Rough figures, taken from calculations and perturbed at random

compound & system & method & location of ε(0/-1) above the valence band edge [eV] \\
\hline
baddeleyite-type HfO2 & first-neighbour pair formed by the C_O substitutional defect and the O vacancy & approximate HSE06 & 4.48 \\